| Compound | Space group | Case | Method | Result |
|---|---|---|---|---|
| monoclinic Na3Pb2NpS6 | C2/m, no. 12 | - | ML-r²SCAN+rVV10 shifted to the HSE06 gap | coefficient of direct absorption for 589 nm light 8.6 per μm |
| Ni2Al5 | C2/c | - | ML-r2SCAN | elastic modulus c13 73 GPa |
| tetragonal PrBi2O4Br | P4/mmm, no. 123 | at 300 K | ML-r2SCAN | lattice thermal conductivity κ_l in the c direction 1.27 W m⁻¹ K⁻¹ |
| Sn5Te4 | P-31m | - | ML-r2SCAN | λ at the reflectance dip 527 nm |
| monoclinic Cd2(CN2)ICl | Cm, no. 8 | - | ML-r2SCAN | band gap E_g neglecting spin-orbit coupling (r2SCAN) 2.70 eV |
| AuOH6 | P-1 | - | ML-r²SCAN+rVV10 | largest phonon frequency in the Brillouin zone 3339 cm^-1 |
| Ca2In2Sn | C2/m | - | ML-r2SCAN | real part of the relative permittivity at 633 nm 2.2 |
| Ca2SnSe3ClF7 | C2/m | at 300 K | ML-r2SCAN | lattice thermal conductivity κ_l in the c direction 1.10 W m⁻¹ K⁻¹ |